Machine-learning estimates, not calculations

formula & functional & remark & ideal work of separation [J m-2] \\
\hline
lanthanum(001)–TaN-terminated tantalum nitride (10−11) (tungsten carbide structure) interface & surrogate r2SCAN+rVV10 & this method has passed no lab check, and failed one on pairs that react & 3.01 \\